Machine-learning estimates, not calculations

When P4/mbm YB4(100) on Pbam Ti9Se2(010) is calculated with estimated r²SCAN+rVV10, the ideal work of separation is 2 J/m².

We ran estimated r²SCAN+rVV10 on Mo3B2 (110) [P4/mbm] with a Na (100) [Im-3m] overlayer and found that its ideal work of separation is 1.7 J/m².

When Sr2B2O5 (001) [P2_1/c] with a PdCu3 (100) [Pm-3m] overlayer is calculated with estimated r²SCAN+rVV10 (remark: this method failed a lab check: work of separation), the ideal work of separation is 0.9 J/m².

When Ta2GaC (0001) [P6_3/mmc] with a Bi3Se4 (0001) [R-3m] overlayer is calculated with estimated r²SCAN+rVV10, the ideal work of separation is 3.1 J/m².